Surrogate-model predictions

Q: What does ML-estimated r²SCAN+rVV10 give for Co2Al9(001) (P21/c) deposited on bismuth oxyselenide (101) (I4/mmm) (remark: this method failed a lab check: work of separation)?
A: The work of interfacial separation is 1.47 J/m2.

Task: estimate the ML-estimated r²SCAN+rVV10 result for R-3m CuRhO2(10-14) on F-43m AlSb(110).
Answer: work of interfacial separation 2.08 J/m2

Q: What does ML-estimated r²SCAN+rVV10 give for Fm-3m NaF(100) on I41/amd NbBO4(110)?
A: The work of interfacial separation is 0.22 J/m2.

Task: estimate the ML-estimated r²SCAN+rVV10 result for P6/mmm ThNi2(0001) on R-3m RbSmS2(0001) (remark: this method failed a lab check: work of separation).
Answer: work of interfacial separation 0.49 J/m2

Task: estimate the ML-estimated r²SCAN+rVV10 result for Fm-3m Al(110) on Pm-3m TiIr3(111).
Answer: work of interfacial separation 3.86 J/m2

Task: estimate the ML-estimated r²SCAN+rVV10 result for titanium trialuminide (001) (I4/mmm) deposited on Co2FeAl(110) (Fm-3m).
Answer: work of interfacial separation 3.85 J/m2

Task: estimate the ML-estimated r²SCAN+rVV10 result for I4/m Nb5Se4(100) on Cmcm ZrSi2(010).
Answer: work of interfacial separation 1.1 J/m2

Q: What does ML-estimated r²SCAN+rVV10 give for LiPb(10-11) (R-3m) deposited on MnPd(001) (P4/mmm)?
A: The work of interfacial separation is 2.16 J/m2.

Task: estimate the ML-estimated r²SCAN+rVV10 result for YPt3(111) (Pm-3m) deposited on BaNb4O6(001) (P4/mmm).
Answer: work of interfacial separation 1.81 J/m2

Task: estimate the ML-estimated r²SCAN+rVV10 result for Pnma TaVO5(101) on I4/mmm Bi2O2Se(112).
Answer: work of interfacial separation 0.49 J/m2

Q: What does ML-estimated r²SCAN+rVV10 give for ScRh3(100) (Pm-3m) deposited on palladium diarsenide (100) (Pa-3)?
A: The work of interfacial separation is 3.37 J/m2.

Q: What does ML-estimated r²SCAN+rVV10 give for LaNi2(100) (Fd-3m) deposited on silica(001) (P41212) (remark: this method failed a lab check: work of separation)?
A: The work of interfacial separation is 4.14 J/m2.

Q: What does ML-estimated r²SCAN+rVV10 give for PrMg2(100) (Fd-3m) deposited on InGaAs2(001) (P-4m2) [zincblende (100)] (remark: this method failed a lab check: work of separation)?
A: The work of interfacial separation is 2.54 J/m2.

Task: estimate the ML-estimated r²SCAN+rVV10 result for I-42d AgAlTe2(110) on I4/mmm Rb2HgO2(110).
Answer: work of interfacial separation 0.32 J/m2

Task: estimate the ML-estimated r²SCAN+rVV10 result for diplatinum silicide (112) (I4/mmm) deposited on indium nitride (11-20) (P63mc) (remark: this method failed a lab check: work of separation).
Answer: work of interfacial separation 2.07 J/m2

Q: What does ML-estimated r²SCAN+rVV10 give for nickel monosilicide (011) (Pnma) deposited on lutetium(10-11) (P63/mmc)?
A: The work of interfacial separation is 3.65 J/m2.

Task: estimate the ML-estimated r²SCAN+rVV10 result for P4/nmm BaHCl(001) on P63/mmc Zr2N2S(0001).
Answer: work of interfacial separation 0.38 J/m2

Task: estimate the ML-estimated r²SCAN+rVV10 result for LiPd(10-10) (P-6m2) deposited on titanium nitride (100) (Fm-3m).
Answer: work of interfacial separation 1.97 J/m2

Task: estimate the ML-estimated r²SCAN+rVV10 result for calcium fluoride (111) (Fm-3m) deposited on gallium nitride (111)B (F-43m).
Answer: work of interfacial separation 1.17 J/m2

Task: estimate the ML-estimated r²SCAN+rVV10 result for palladium silicide (11-21) (P-62m) deposited on SrAg5(10-10) (P6/mmm).
Answer: work of interfacial separation 2.29 J/m2

Q: What does ML-estimated r²SCAN+rVV10 give for discandium carbide (0001) (P-3m1) deposited on tin tungstate (010) (Pnna) (remark: this method failed a lab check: work of separation)?
A: The work of interfacial separation is 2.39 J/m2.

Task: estimate the ML-estimated r²SCAN+rVV10 result for Pm-3m ThTe(110) on P21/c Ba2TiO4(10-1) (remark: this method failed a lab check: work of separation).
Answer: work of interfacial separation 1.33 J/m2

Task: estimate the ML-estimated r²SCAN+rVV10 result for cobalt disilicide (111) (Fm-3m) deposited on nickel disilicide (110) (Fm-3m).
Answer: work of interfacial separation 2.17 J/m2

Task: estimate the ML-estimated r²SCAN+rVV10 result for iridium oxide (110) (P42/mnm) deposited on potassium tetrafluoroaluminate (001) (P4/mbm) (remark: this method failed a lab check: work of separation).
Answer: work of interfacial separation 0.21 J/m2

Task: estimate the ML-estimated r²SCAN+rVV10 result for ruthenium aluminide (110)/rutile-structured silica(100) (remark: this method failed a lab check: a work of adhesion's change between two substrates).
Answer: work of separation (WoS) 0.5 J/m2

Task: estimate the ML-estimated r²SCAN+rVV10 result for magnesium germanium nitride (010) (Pna21) deposited on TiP2S6(100) (Fdd2).
Answer: work of interfacial separation 0.43 J/m2

Task: estimate the ML-estimated r²SCAN+rVV10 result for P42/mnm RuO2(110) on Cmcm BaPd(111).
Answer: work of interfacial separation 2.39 J/m2

Task: estimate the ML-estimated r²SCAN+rVV10 result for niobium monoxide (100) (Pm-3m) deposited on yttrium hexaboride (111) (Pm-3m).
Answer: work of interfacial separation 2.86 J/m2

Task: estimate the ML-estimated r²SCAN+rVV10 result for trinickel phosphide (110) (I-4) deposited on SnF3(100) (Fm-3m) (remark: this method failed a lab check: work of separation).
Answer: work of interfacial separation 0.51 J/m2

Q: What does ML-estimated r²SCAN+rVV10 give for Pm-3m NdHg(100) on P42/nmc HfO2(100) (remark: this method failed a lab check: work of separation)?
A: The work of interfacial separation is 1.73 J/m2.

Q: What does ML-estimated r²SCAN+rVV10 give for Al(001) on TaC(110) (rock salt structure) (remark: this method has passed no lab check, and failed one on pairs that react)?
A: The work of separation (WoS) is 3.51 J/m2.

Q: What does ML-estimated r²SCAN+rVV10 give for Sr3SiO(100) (Pnma) deposited on lithium hydroxide (001) (P4/nmm)?
A: The work of interfacial separation is 0.62 J/m2.